Values estimated by a neural network for real and hypothetical materials.

Crystal  Space group  Case  Functional  Remark  Result
Sc2O3  Ia-3  Tm on Sc's site, in the growth that favours it most  ML-r2SCAN with HSE06 band edges  further charges may be stable  defect formation energy at the valence band maximum (q = +1) -0.29 eV
MgAl4O7  C2/c  (101) surface  ML-r²SCAN  -  estimated band gap at the surface 4.00 eV
CsCl-type NdHg(100)/sillenite Bi12GeO20(110)  -  -  ML-r2SCAN+rVV10 with HSE06 band edges  this method failed a lab check; 4f levels left out  E_F − E_v at the interface 2.73 eV
Y2Co2O7  I-4  -  ML-r2SCAN+U shifted to the HSE06 gap  -  n_o(589 nm) 3.74
Zr2RhFe6  P-3m1  -  ML-r²SCAN  -  ε_2^inter(5 eV) 8.8
Cr3HfN4  Cmmm  -  ML-r²SCAN  -  E 426 GPa
KNp3C3SO20  Cmce  -  ML-r2SCAN+rVV10  -  mass density 4.58 g/cm³
SrGeAl2  Cmcm  -  ML-r²SCAN  -  reflectance (λ = 550 nm) 52.5 %
La7HfZn15P14  I4/mmm  -  ML-r²SCAN  -  ε_2^inter(3 eV) 14.3
SrLi2IrH8  P-3m1  -  ML-r²SCAN  -  P(E_F) -28 %
Au2ZnSn2  Pmmn  -  ML-r²SCAN  -  plasmonic quality factor −ε_1/ε_2 at 633 nm 0.71
Ni(111)/HfN(110) interface  -  -  ML-r2SCAN+rVV10  this method failed a lab check  wetting angle θ 57 °